Machine-learning estimates, not calculations

According to ML-r²SCAN+rVV10, body-centered tetragonal indium (001)/tetragonal Zr2Ni (211) has a work of interfacial separation of 2.91 J m-2.